ML-r2SCAN meta-GGA gives a-Si0.62Sr0.32Al0.06ON0.43 (remark: a learned potential made the glass) a formation energy of -2.49 eV/atom.
ML-r2SCAN+D3 predicts that amorphous Ge18As38Se38Te6 (remark: a learned potential made the glass) has a formation energy of -0.03 eV/atom.
ML-r2SCAN meta-GGA predicts that a (011)-oriented LaPd6Au6 surface (No. 71) has a surface energy of 1.21 J/m2.
ML-r2SCAN+rVV10 gives HgCoCl6 (No. 163) a mean electron effective mass of 11.4 m_e.
ML-r2SCAN meta-GGA gives CuAu6 (No. 123) a bulk modulus of 152 GPa.
ML-r2SCAN meta-GGA predicts that a neutral Na vacancy in Na2CN2 (R-3m) (Na-rich) has a formation energy of 3.37 eV.
ML-HSE06 hybrid DFT predicts that La3Re2O9 (No. 2) has an electronic permittivity of 5.38.
ML-r2SCAN with HSE06's shift gives amorphous Hf20Ge16Sb53S11 (remark: a learned potential made the glass; this method failed a lab check) an estimated Tauc gap of 0.82 eV.
ML-r2SCAN+rVV10 predicts that a (001)-oriented RbLaTe4 surface (No. 125) has an ionization energy of 1.48 eV.
ML-r2SCAN+rVV10 with HSE06 band edges predicts that I41md NbAs(001) on P212121 Ag2SiO3(001) (remark: this method failed a lab check) has an electron barrier of 0.24 eV.
ML-r2SCAN+rVV10 with HSE06 band edges gives Cs vacancy in Cs3La3MnSi3MoSe16 (P212121) (remark: further charges may be stable) a transition level above valence band (0/-1) of 0.47 eV.
ML-r2SCAN meta-GGA gives amorphous Ni53Hf17Zr16P14 alloy (at.%) (remark: a learned potential made the glass) a formation energy of -0.61 eV/atom.
ML-HSE06 hybrid DFT predicts that B on Zn's site in ZnO (P63mc) (remark: further charges may be stable) has a transition level above valence band (+1/0) of 2.50 eV.
an ML model of a calculation of effective masses (r2SCAN on HSE06's structure, without spin-orbit coupling) gives scheelite-type HfGeO4 a mean hole mass of 3.5 mₑ.
ML-PBEsol+U predicts that Ni3BIO8 (No. 166) has a static dielectric constant of 8.6.
ML-r2SCAN meta-GGA gives the (105) surface of Y6ScIn5 (Immm) a work function of 3.58 eV.
ML-HSE06 hybrid DFT gives CuTiO3 (Cc) an electronic permittivity of 5.46.
ML-r2SCAN meta-GGA predicts that Gd3SbO3 (No. 148) has a hole mass of 0.51 m_e.
ML-r2SCAN with HSE06 band edges gives Ta2Co on Si(110) (remark: this method failed a lab check) an electron barrier of 0.50 eV.
ML-r2SCAN+rVV10 with HSE06 band edges predicts that monolayer SnSe2 on TiC(100) (remark: this method failed a lab check) has an electron barrier of 0.08 eV.
ML-r2SCAN meta-GGA gives a (101)-oriented Ba4Cr2Ti2O11 surface (No. 131) a surface energy of 1.12 J/m2.
ML-r2SCAN+rVV10 predicts that the 1L InSe/PdBi2 interface has a unrelaxed work of separation of 0.33 J/m².
ML-r2SCAN meta-GGA gives Ba9Hf2Cu6Mo6O30 (No. 187) a shear modulus of 61 GPa.
ML-r2SCAN meta-GGA gives a (010)-oriented RuMo2Te4 surface (No. 2) (from the bulk band edges) an ionization energy of 4.89 eV.